Surrogate-model predictions

* tetragonal V3S(101) covered by trigonal Ti3O(10-10): ML-r²SCAN+rVV10 work per unit area to separate the interface into two free surfaces 3.87 J/m2
* tetragonal Pr2O2Te(101) covered by orthorhombic PtSi(100): ML-r²SCAN+rVV10 (remark: this method failed a lab check: work of separation) work per unit area to separate the interface into two free surfaces 1.39 J/m2
* monoclinic Ta2Se3(10-1) covered by cubic VN(100): ML-r²SCAN+rVV10 work per unit area to separate the interface into two free surfaces 0.79 J/m2
* I41/amd YSi2(001) on R-3m KErS2(0001): ML-r²SCAN+rVV10 (remark: this method failed a lab check: work of separation) work per unit area to separate the interface into two free surfaces 0.32 J/m2
* cubic LiI(100) covered by orthorhombic Sr3As4(110): ML-r²SCAN+rVV10 work per unit area to separate the interface into two free surfaces 0.46 J/m2
* Fm-3m Ni(111) on I4/mcm Mo5Si3(100): ML-r²SCAN+rVV10 work per unit area to separate the interface into two free surfaces 4.54 J/m2
* rhombohedral NaBiO3(0001) covered by cubic SrTl(100): ML-r²SCAN+rVV10 (remark: this method failed a lab check: work of separation) work per unit area to separate the interface into two free surfaces 3.99 J/m2
* hexagonal Zr5Si3(10-10) covered by hexagonal Zr(0001): ML-r²SCAN+rVV10 work per unit area to separate the interface into two free surfaces 3.73 J/m2